Approximate values: calculated results with some random noise added.

Question: For a germanium-for-gallium substitution paired with an indium-for-gallium substitution in monoclinic gallium oxide, what is the E_bind (neutral pair from neutral constituents, energy released on pairing) in approximate HSE? Answer: -0.5 eV.
Method: approximate HSE; property: E_bind (neutral pair from neutral constituents, energy released on pairing); structure: a carbon-for-oxygen substitution paired with a fluorine-for-oxygen substitution in monoclinic gallium oxide; value: about 0.78 eV.
Result for an indium-for-zinc substitution paired with hydrogen in an interstitial position in cubic zinc selenide, approximate HSE level, E_bind (neutral pair from neutral constituents, energy released on pairing): 2.06 eV.
The predicted E_bind (neutral pair from neutral constituents, energy released on pairing) for C on N's site next to Zn on Ga's site in wurtzite GaN (P63mc), using approximate HSE, is about 1.13 eV.
Here the E_bind (neutral pair from neutral constituents, energy released on pairing) for a gallium antisite on the zinc site paired with a tin-for-gallium substitution in InGaZnO4 (IGZO) (P2/m, monoclinic, ordered alloy phase) is given by approximate HSE as about -0.08 eV.
Approximate HSE E_bind (neutral pair from neutral constituents, energy released on pairing) for a boron substitutional paired with an antimony substitutional in diamond cubic silicon (Fd-3m, cubic): 2.0 eV.
[approximate HSE] The E_bind (neutral pair from neutral constituents, energy released on pairing) for an oxygen-site vacancy paired with hydrogen in an interstitial position in HfZrO4 (HZO) (Pc, monoclinic, ordered alloy phase) (remark: the atom fills the vacancy) is 2.9 eV.
Applied to a scandium-for-aluminum substitution paired with hydrogen in an interstitial position in wurtzite aluminum nitride (P63mc, hexagonal), approximate HSE gives the E_bind (neutral pair from neutral constituents, energy released on pairing) as about 0.59 eV.
Within approximate HSE, the E_bind (neutral pair from neutral constituents, energy released on pairing) for a carbon-for-arsenic substitution paired with hydrogen in an interstitial position in zincblende gallium arsenide (F-43m, cubic) comes to 2.36 eV.
